K2MgTeO2F6 (C2/c) / ML-DFT (r2SCAN) / predicted band gap 3.95 eV
TaNiPd2 (Amm2) / ML-DFT (r2SCAN) / predicted band gap 0.00 eV
BaNaLi15Nb2O12 (P-1) / ML-DFT (r2SCAN) / predicted band gap 0.99 eV
NaSrAs3O9 (P-1) / ML-r2SCAN+rVV10 / predicted band gap 3.95 eV
La6Pt2Rh2Se13 (I-4m2) / ML-r2SCAN+rVV10 / predicted band gap 0.00 eV
TiYZn (Cm) / ML-DFT (r2SCAN) / predicted band gap 0.00 eV
CaYNiF7 (P21) / ML-r2SCAN+U / predicted band gap 5.38 eV
Ba2Ca6NiBi8Pt2 (P2_1/m) / ML-r2SCAN+rVV10 / predicted band gap 0.00 eV
Ca2ZnFe3Co3Pt (I4mm) / ML-DFT (r2SCAN) / predicted band gap 0.00 eV
Ra3MnRu2F18 (R-3m) / ML-r2SCAN+U / predicted band gap 0.77 eV
La3Co2Sn (P-62m) / ML-DFT (r2SCAN) / predicted band gap 0.00 eV
LaNi2Ir (R-3m) / ML-DFT (r2SCAN) / predicted band gap 0.00 eV
CaMn5Cl12 (Cmcm) / ML-r2SCAN+U+rVV10 / predicted band gap 4.15 eV
La5Y15P4Se16 (C2/m) / ML-DFT (r2SCAN) / predicted band gap 0.00 eV
La8InBN8O8 (Pm) / ML-r2SCAN+U / predicted band gap 1.60 eV
Ta2CuO2F12 (P-1) / ML-r2SCAN+rVV10 / predicted band gap 1.02 eV
Rb2Hf2O5 (C2/m) / ML-DFT (r2SCAN) / predicted band gap 4.42 eV
Rb3Pa3As7 (R-3m) / ML-r2SCAN+rVV10 / predicted band gap 0.00 eV
cobalt(II) chromate (Cmcm) / ML-DFT (r2SCAN) / predicted band gap 0.67 eV
H3FeIr2O6 (C2/m) / ML-DFT (r2SCAN) / predicted band gap 0.47 eV
Pd5Cu2Al (Cmmm) / ML-DFT (r2SCAN) / predicted band gap 0.00 eV
ScIn17Fe6S36 (P1) / ML-DFT (r2SCAN) / predicted band gap 0.97 eV
Nb8Rh23Ir (P4/mmm) / ML-DFT (r2SCAN) / predicted band gap 0.00 eV
KInThCl6 (P-62c) / ML-r2SCAN+rVV10 / predicted band gap 3.22 eV